Within ML-r²SCAN with spin–orbit coupling, HfO5Se [C2/c] is found to have a k-linear spin-splitting coefficient of the valence band of 0.000 eV Å.
Within ML-r²SCAN with spin–orbit coupling, HgZnS2 [Pnma] is found to have a k-linear spin-splitting coefficient of the valence band of 0.000 eV Å.
SiNiH6 [R-3m] was studied in ML-r²SCAN with spin–orbit coupling, where its k-linear spin-splitting coefficient of the valence band equals 0.000 eV Å.
Within ML-r²SCAN with spin–orbit coupling, LuCu2P2PbO9 [P1] is found to have a k-linear spin-splitting coefficient of the valence band of 0.109 eV Å.
Within ML-r²SCAN with spin–orbit coupling, InKRb2Sb2 [Ibam] is found to have a k-linear spin-splitting coefficient of the valence band of 0.000 eV Å.
C5H3AgBrNO3S [C2/c] was studied in ML-r²SCAN with spin–orbit coupling, where its k-linear spin-splitting coefficient of the valence band equals 0.000 eV Å.
Within ML-r²SCAN with spin–orbit coupling, BeKFrH4 [Cmcm] is found to have a k-linear spin-splitting coefficient of the valence band of 0.000 eV Å.
NiPb2TeO6 [C2/c] was studied in ML-r²SCAN with spin–orbit coupling, where its k-linear spin-splitting coefficient of the valence band equals 0.000 eV Å.
Within ML-r²SCAN with spin–orbit coupling, Ac2Ce2O7 [Fd-3m] is found to have a k-linear spin-splitting coefficient of the valence band of 0.000 eV Å.
Within ML-r²SCAN with spin–orbit coupling, C15H15NO3 [P2_1] is found to have a k-linear spin-splitting coefficient of the valence band of 0.010 eV Å.
Na6Li2TiSe3S12 [Cc] was studied in ML-r²SCAN with spin–orbit coupling, where its k-linear spin-splitting coefficient of the valence band equals 0.072 eV Å.
Within ML-r²SCAN with spin–orbit coupling, ScAl3F12 [R-3c] is found to have a k-linear spin-splitting coefficient of the valence band of 0.000 eV Å.
Within ML-r²SCAN with spin–orbit coupling, ThCaAg2S4 [P2/m] is found to have a k-linear spin-splitting coefficient of the valence band of 0.000 eV Å.
Within ML-r²SCAN with spin–orbit coupling, C5H7Br3N2O [C2/c] is found to have a k-linear spin-splitting coefficient of the valence band of 0.000 eV Å.
C11H24BrNO2 [P-1] was studied in ML-r²SCAN with spin–orbit coupling, where its k-linear spin-splitting coefficient of the valence band equals 0.000 eV Å.
Within ML-r²SCAN with spin–orbit coupling, C16H15NO3 [P-1] is found to have a k-linear spin-splitting coefficient of the valence band of 0.000 eV Å.
Within ML-r²SCAN with spin–orbit coupling, Hf15H16C5Se8N8O12 [Pc] is found to have a k-linear spin-splitting coefficient of the valence band of 0.134 eV Å.
B6H14MgN8O14 [P-1] was studied in ML-r²SCAN with spin–orbit coupling, where its k-linear spin-splitting coefficient of the valence band equals 0.000 eV Å.
AgH10C15S3O2 [P-1] was studied in ML-r²SCAN with spin–orbit coupling, where its k-linear spin-splitting coefficient of the valence band equals 0.000 eV Å.
Within ML-r²SCAN with spin–orbit coupling, YSe2Br2 [C2/m] is found to have a k-linear spin-splitting coefficient of the valence band of 0.000 eV Å.
Within ML-r²SCAN with spin–orbit coupling, LaScO3 (lanthanum scandate) [R-3] is found to have a k-linear spin-splitting coefficient of the valence band of 0.000 eV Å.
K2V8O21 [C2/m] was studied in ML-r²SCAN with spin–orbit coupling, where its k-linear spin-splitting coefficient of the valence band equals 0.000 eV Å.
Within ML-r²SCAN with spin–orbit coupling, Y2CuInTe4 [Cmcm] is found to have a k-linear spin-splitting coefficient of the valence band of 0.000 eV Å.
Within ML-r²SCAN with spin–orbit coupling, C19H13NO [P-1] is found to have a k-linear spin-splitting coefficient of the valence band of 0.000 eV Å.
PbSr2Se3 [Immm] was studied in ML-r²SCAN with spin–orbit coupling, where its k-linear spin-splitting coefficient of the valence band equals 0.000 eV Å.
GaNbO4 (gallium niobate) [Ccce] was studied in ML-r²SCAN with spin–orbit coupling, where its k-linear spin-splitting coefficient of the valence band equals 0.000 eV Å.
Within ML-r²SCAN with spin–orbit coupling, RbCdCl3 [Pm-3m] is found to have a k-linear spin-splitting coefficient of the valence band of 0.000 eV Å.
Within ML-r²SCAN with spin–orbit coupling, TaCsH2Cl8 [P-1] is found to have a k-linear spin-splitting coefficient of the valence band of 0.000 eV Å.
Sr3SnS4 [Pmn21] was studied in ML-r²SCAN with spin–orbit coupling, where its k-linear spin-splitting coefficient of the valence band equals 0.104 eV Å.
Within ML-r²SCAN with spin–orbit coupling, NaSrPaSe4 [Imma] is found to have a k-linear spin-splitting coefficient of the valence band of 0.000 eV Å.
Zn2SiAt4Ru [Pm-3n] was studied in ML-r²SCAN with spin–orbit coupling, where its k-linear spin-splitting coefficient of the valence band equals 0.001 eV Å.
Within ML-r²SCAN with spin–orbit coupling, VAgSrS4 [P2_1/m] is found to have a k-linear spin-splitting coefficient of the valence band of 0.000 eV Å.